Machine-learning estimates for possibly hypothetical materials (not simulated directly):

We ran ML-r2SCAN on CaMg₂N₂ (101̄4) (space group P6₃/mmc) and found that its ionization energy is 3.04 eV.
When the (001) surface of SrMg4O5 (space group I4) is calculated with ML-r2SCAN, the ionization energy is 4.27 eV.
When the (130) surface of Mg3O2S (space group Cmcm) is calculated with ML-r2SCAN, the ionization energy is 4.81 eV.
We ran ML-r2SCAN on Cd₂Cr₃IrS₈ (311) (space group P4₃32) and found that its ionization energy is 5.12 eV.
When Na(OH)₃ (101̄2) (space group P6₃/m) is calculated with ML-r²SCAN+rVV10, the ionization energy is 5.43 eV.
When Ca₄Bi₂O₉ (101̄7) (space group R32) is calculated with ML-r2SCAN, the ionization energy is 4.99 eV.
When Fe₂O₃ (110) (space group Cmc2₁) is calculated with ML-r²SCAN+U, the ionization energy is 7.22 eV.
When Lu₇FeI₁₂ (0001) (space group R3̄) is calculated with ML-r2SCAN, the ionization energy is 3.88 eV.
We ran ML-r2SCAN on the (100) surface of As2WO8 (space group P21/c) and found that its ionization energy is 9.25 eV.
We ran ML-r²SCAN+rVV10 on Li₃TaSe₄ (100) (space group Pna2₁) and found that its ionization energy is 5.88 eV.
When KAl₂GeP (101̄3) (space group P6₃mc) is calculated with ML-r²SCAN+rVV10, the ionization energy is 3.45 eV.
We ran ML-r2SCAN on ZnAl₁₂O₁₉ (101̄2) (space group P6₃/mmc) and found that its ionization energy is 5.60 eV.